ML estimates for materials that may not exist:

compound & symmetry & case & theory & remark & result \\
\hline
W$_{3}$NiMnCs$_{2}$O$_{12}$ & P2$_{1}$/m & - & ML-r²SCAN+U and HSE06 & - & ε$_{inf}$ 3.43 \\
Mg$_{2}$SeS & Pna2$_{1}$ & - & ML-r²SCAN+rVV10 & - & E$_{form}$ -1.55 eV per atom \\
C & P63/mmc & dilute Zn solute & ML-r²SCAN+rVV10 & - & impurity solution energy relative to its pure element 6.96 eV \\
junction between In$_{0.4375}$Ga$_{0.5625}$As$_{0.1875}$P$_{0.8125}$ and AlAsSb (Sb content 62.5%), strained to InP (001) & - & - & ML-HSE06+SOC & this method failed a lab check & valence-band edge of the first layer above that of the second layer -0.30 eV \\
I41/amd Sn(110) on P63/mmc Ti2GaC(0001) & - & - & ML-r²SCAN+rVV10 & this method failed a lab check & separation work 3.34 J/m^2 \\
amorphous Al-Co-Zr (18 at.% Co and 15 at.% Zr, balance Al) & - & - & ML-r²SCAN & a learned potential made the glass; the modulus is about 15% above a fully relaxed glass's & tensile modulus 129 GPa \\
amorphous S-In-Te (16 at.% In and 14 at.% Te, balance S) & - & - & ML-r²SCAN & a learned potential made the glass & static dielectric constant ε$_{0}$ 14.2 \\
MgLaCa$_{14}$ & P4/mmm & - & ML-r²SCAN & - & E$_{form}$ 0.03 eV per atom \\
In$_{2}$MgS$_{4}$ & R$\bar{3}$m & - & ML-r²SCAN+rVV10 & without LO-TO splitting & highest Γ-point phonon frequency 400 1/cm \\
monolayer arsenene/NiSi$_{2}$(111) interface & - & - & ML-r²SCAN+rVV10 & - & energy per unit area to separate the interface into unrelaxed slabs 0.73 J/m^2 \\
Ta$_{5}$C$_{3}$ & R$\bar{3}$m & - & ML-r²SCAN & - & bulk modulus B 281 GPa \\
ScBaSi & P4/nmm & (201) facet & ML-GGA-PBEsol & - & surface formation energy 0.69 J/m^2 \\